Approximate values from a learned model for known or invented materials (not first-principles results)

With ML-r2SCAN, we obtain for Fe0.46B0.4Cu0.08Co0.06 glass (remark: a learned potential made the glass) an energy of formation ΔE_f of 0.01 eV atom⁻¹.

Calculations on Sc1 Sn2 Zn1 in I4/mmm with ML-r2SCAN yield a ΔE_f of -0.31 eV atom⁻¹.

Calculations on Ga0.62Y0.38Ox glass with ML-r²SCAN+rVV10 (remark: a learned potential made the glass) yield a modulus of elasticity in tension of 110 GPa.

Calculations on Si covered by a-Ta0.9Sn0.1O2.35 with ML-r²SCAN with hybrid band edges (remark: a learned potential made the glass; this method failed a lab check) yield a conduction band offset (Ta0.9Sn0.1O2.35 minus Si) of 0.66 eV.

Calculations on the (10-14) surface of BaLaPd2As2 in P63/mmc with ML-r2SCAN yield an electron work function of 3.45 eV.

With ML-r2SCAN, we obtain for an Al1 In1 O3(0001) slab in R-3 an ionization potential of 5.98 eV.

With ML-r²SCAN+rVV10 with HSE06 band edges, we obtain for P-4m2 AlInAs2(001) [zincblende (100)] on R3m InSe(0001) a valence band offset (AlInAs2 relative to InSe) of 1.13 eV.

With ML-r2SCAN, we obtain for Al1 Ga1 In4 Ti3 V3 in P-42m an incompressibility of 99 GPa.

Calculations on the Ga(010)/A-type sesquioxide-structured La2O3(0001) interface with ML-r²SCAN+rVV10 with HSE06 band edges yield an n-type Schottky barrier of 1.99 eV.

Calculations on an ordered BeS0.6Se0.4(001) slab in I-4m2 (from the bulk band edges) with ML-r2SCAN yield an ionization potential of 5.90 eV.

Calculations on the interface of β-AlIn0.5Ga0.5O3 with β-AlIn0.25Ga0.75O3, strained to β-Al0.25In0.25Ga1.5O3 (010) with an ML model of a dielectric-dependent hybrid+SOC (remark: this method failed a lab check) yield a valence band offset (β-AlIn0.5Ga0.5O3 relative to β-AlIn0.25Ga0.75O3) of 0.01 eV.

Calculations on Co1 Se2 Ta1 in P21/c with ML-r²SCAN+rVV10 yield a ΔE_f of -0.61 eV atom⁻¹.

With ML-r²SCAN+rVV10, we obtain for a Ti2CCl2 contact to BiOBr monolayer an unrelaxed work of adhesion of 0.23 J/m^2.

Calculations on Bi2InSe4 in R-3m with ML-r2SCAN yield a ħω_p of 2.45 eV.

Calculations on Pa4YTe6I in P3m1 with ML-r²SCAN+rVV10 yield an incompressibility of 38.7 GPa.

Calculations on Mg on Ga's site in Cu2GaBS4 in I-4 (in the growth that favours it most) with ML-r²SCAN with HSE06 band edges (remark: further charges may be stable) yield a formation energy ΔE_f with the Fermi level at the center of the bandgap of -0.24 eV.

Calculations on Ta0.47Si0.41Sc0.12O2.17 glass with an ML model of a learned potential yield a specific mass of 4.72 g/cm³.

Calculations on In31AsN32 in P-1 with ML-r2SCAN yield a predicted energy gap of 0.00 eV.

With ML-r2SCAN, we obtain for Nb3 Sn1 Ti4 in P4/mmm a shear modulus G of 42.3 GPa.

Calculations on Ni7 V8 in P2/m with ML-r2SCAN yield an incompressibility of 205 GPa.

With ML-r2SCAN, we obtain for a Br6 Pa1 Rb1(01-12) slab in R-3m an ionization potential of 7.24 eV.

Calculations on F-43m CdS(100) on I4/mmm Ca4Bi2O(001) with ML-r²SCAN+rVV10 with HSE06 band edges yield a valence band offset (CdS relative to Ca4Bi2O) of -2.28 eV.

With ML-RPBE, we obtain for a Se4 V3(10-11) slab in R-3 a RPBE adsorption energy of CO of -0.89 eV.

Calculations on an Al1 Cu7 V6(20-1) slab in C2/m with ML-r2SCAN yield an electron work function of 4.20 eV.